- RbK2LaF8 in P-1: ML-r2SCAN+U mh 16.0 mₑ
- Sr₃Nb₄O₈Te in P2₁/m: ML-r²SCAN mh 0.76 mₑ